Values estimated by a neural network for known or invented materials.

compound; symmetry; functional; T_vis of a 10 nm film [%]
ScNb2CN2; P-6m2; ML-DFT (r2SCAN); 35.3